Neural-network predictions for possibly hypothetical materials (not first-principles results).

MgS (magnesium sulfide) [Immm, No. 71], (1 3 0) surface, from the bulk band edges / ML-r²SCAN+rVV10 / valence band maximum below the vacuum level 5.7 eV
ZrSnTe3 [Pnma], (001) surface, from the bulk band edges / ML-r²SCAN+rVV10 / valence band maximum below the vacuum level 4.8 eV
CuMoO4 [P2/c], (100) surface, from the bulk band edges / ML-HSE06 hybrid DFT / valence band maximum below the vacuum level 8.2 eV
CuBTeO6(1 1 0) [P4_2nm, No. 102], from the bulk band edges / ML-r2SCAN meta-GGA / valence band maximum below the vacuum level 7.9 eV
Nb2Te9 [C2/c], (110) surface, from the bulk band edges / ML-r²SCAN+rVV10 / valence band maximum below the vacuum level 4.6 eV
La3SO6(BO3) [P6_3, No. 173], (12-30) surface, from the bulk band edges / ML-r2SCAN meta-GGA / valence band maximum below the vacuum level 6.5 eV
K3Ta2Cl9 [P63/mmc], (10-11) surface, from the bulk band edges / ML-r²SCAN+rVV10 / valence band maximum below the vacuum level 4.5 eV
Si (silicon) [Cmcm, No. 63], (0 0 1) surface, from the bulk band edges / ML-HSE06 hybrid DFT / valence band maximum below the vacuum level 5.0 eV
Pd3Fe4V6O24(0 0 1) [P-1, No. 2], from the bulk band edges / ML-r²SCAN+U / valence band maximum below the vacuum level 6.6 eV
Mg5TeSe4(0 0 1) [I-4m2, No. 119], from the bulk band edges / ML-r²SCAN+rVV10 / valence band maximum below the vacuum level 6.8 eV
LiBeP [P4/nmm], (101) surface, from the bulk band edges / ML-r2SCAN meta-GGA / valence band maximum below the vacuum level 3.6 eV
BaSrNBr(10-14) [R3m, No. 160], from the bulk band edges / ML-HSE06 hybrid DFT / valence band maximum below the vacuum level 3.4 eV
BaO [Fm-3m], (100) surface, from the bulk band edges / ML-r2SCAN meta-GGA / valence band maximum below the vacuum level 3.1 eV
NdCaAsO [P4/nmm], (101) surface, from the bulk band edges / ML-HSE06 hybrid DFT (remark: 4f levels left out) / valence band maximum below the vacuum level 3.2 eV
K2S2O8 (potassium persulfate) [P-1, No. 2], (0 0 1) surface, from the bulk band edges / ML-r2SCAN meta-GGA / valence band maximum below the vacuum level 7.2 eV
YSeO3 [Pnma], (100) surface, from the bulk band edges / ML-r²SCAN+U / valence band maximum below the vacuum level 5.8 eV
Sn2TeSe(1 0 0) [Pmc2_1, No. 26], from the bulk band edges / ML-r²SCAN+rVV10 / valence band maximum below the vacuum level 4.5 eV
Rb2TeS4(2 0 -3) [C2, No. 5], from the bulk band edges / ML-HSE06 hybrid DFT / valence band maximum below the vacuum level 4.9 eV
TbNiSb(1 1 0) [F-43m, No. 216], from the bulk band edges / ML-r2SCAN meta-GGA (remark: 4f levels left out) / valence band maximum below the vacuum level 3.7 eV
Y4MgZn2SeS8 [P21], (101) surface, from the bulk band edges / ML-r2SCAN meta-GGA / valence band maximum below the vacuum level 6.1 eV
Ba2As2TeO9(0 1 1) [P-1, No. 2], from the bulk band edges / ML-HSE06 hybrid DFT / valence band maximum below the vacuum level 7.0 eV
Ca3MgGe2(1 2 1) [Ibam, No. 72], from the bulk band edges / ML-HSE06 hybrid DFT / valence band maximum below the vacuum level 2.8 eV
SrMnS3 [Pbcm], (011) surface, from the bulk band edges / ML-r²SCAN+U / valence band maximum below the vacuum level 5.1 eV
C7H12Rh2O11S(0 2 1) [P-1, No. 2], from the bulk band edges / ML-HSE06 hybrid DFT / valence band maximum below the vacuum level 6.5 eV